At the ML-r2SCAN+rVV10 level, NbPTi2 in Pnma shows an interband ε2 (1.5 eV) of 31.6.
At the ML-DFT-r2SCAN level, Al3Ga3Mo18S4 in Pm shows a widest phonon gap of 9 cm-1.
According to ML-r2SCAN with spin–orbit coupling, KP2ScSe7 in C2 has a conduction spin splitting coefficient α of 0.1831 eV Å.
According to ML-r2SCAN+rVV10, amorphous Si95Al5 oxynitride with 17% N (remark: a learned potential made the glass) has a mean bond length of 1.652 Å.
According to ML-DFT-r2SCAN, BiIn12Ru6 in Pmm2 has an interband ε2 (5 eV) of 11.7.
According to ML-r2SCAN+rVV10, Bi4Ti3Zr in Cmmm has an elastic constant (C44) of 49.8 GPa.
According to ML-DFT-r2SCAN, AuGaTa in Pmma has a reflectance (550 nm) of 52.0 %.
According to ML-DFT-r2SCAN, GaF3 in Cmcm (at 300 K) has a lattice thermal conductivity in 100 nm grains of 5.0 W/(m K).
At the ML-r2SCAN+U level, V5Sn2HgO13 in C2/m shows a log moment slope with log volume of 0.22.
At the ML-DFT-r2SCAN level, Ca6Ge8Rh9Ru3Si4 in P3 shows a colour CIELAB (L*) of 74.8.
According to ML-DFT-r2SCAN, AlAu4Mn3Y2 in P-4m2 has a reflectance (650 nm) of 58.7 %.
At the ML-DFT-r2SCAN level, Sc2Se4Ti in C2/m shows a distance to the next conduction band of 0.45 eV.
At the ML-DFT-r2SCAN level, CuTiZn4 in F-43m shows a reflectance (650 nm) of 55.8 %.
At the ML-DFT-r2SCAN level, AgAl8Sr3 in R3m shows a resistivity times mean free path along worst axis of 17.2 ×10⁻¹⁶ Ω m².
At the ML-r2SCAN+rVV10 level, Ca3HgPt8 in R3m shows a reflectance (550 nm) of 56.7 %.
According to ML-r2SCAN with HSE06 band edges, VNi2 on GaN(10-10) (remark: this method failed a lab check) has a hole barrier of 2.35 eV.
At the ML-r2SCAN+rVV10 level, a B35 CoSn(0001)/VAg2(111) [Fd-3m] stack shows a contact potential of 0.37 eV.
According to ML-r2SCAN+rVV10, Ca3GeTe in Cmce has a Debye temperature of the mean phonon frequency of 265 K.
According to ML-DFT-r2SCAN, RuYZn in Pnma has an interband ε2 (0.75 eV) of 44.5.
At the ML-DFT-r2SCAN level, Bi2Ga6Ge in P-3m1 shows an interband ε2 (1 eV) of 80.
According to ML-DFT-r2SCAN, MoN5Ta2 in Immm has a daylight through a 10 nm film of 39.4 %.
At the ML-DFT-r2SCAN level, Ca2GaPt2 in C2/c shows an interband ε2 (1 eV) of 36.9.
According to ML-DFT-r2SCAN, AlO6Sr2Ti in Fm-3m has an interband ε2 (1.5 eV) of 0.214.
At the ML-DFT-r2SCAN level, GeNiSr in P4/nmm shows a lowest plasma frequency of 2.56 eV.
At the ML-DFT-r2SCAN level, AcAs2Cs3O6 (11-21) in P-3m1 shows a predicted gap at face of 2.96 eV.
According to ML-r2SCAN with spin–orbit coupling, GaLaO5Sn in C2/c has a valence spin splitting of 0.00 meV.
At the ML-r2SCAN, against HSE06's band edges level, interstitial Pd in Cu2CdSnTeS3 in Cmcm shows a defect's deepest level, from the nearer band edge of 0.256 eV.
According to ML-r2SCAN+rVV10, Bi3RbS8 in C2/m has a vibrational free energy (298 K) of -35 meV/atom.
At the ML-DFT-r2SCAN level, K3NbO4 in I-42m shows a birefringence of 0.009.
At the ML-DFT-r2SCAN level, Sr2HfZr3Te10 in P2/c shows a strongest infrared line's intensity of 1153 km/mol.
According to ML-DFT-r2SCAN, Al2Au6Pt in Fmmm has an absorption of a small sphere in water (700 to 1350 nm) of 3.19 μm²/μm³.
According to ML-DFT-r2SCAN, Mg7Nb8NiZr16 in R-3m has a bulk over shear modulus of 2.90.